Estimates, from a fitted model

Per our discussion, Ga8Mo3 has an ML-estimated α_L of 17.5 10⁻⁶/K.
The room-temperature ML-estimated linear thermal expansion coefficient of Sc2NiSe4 comes to 13.0 ppm/K.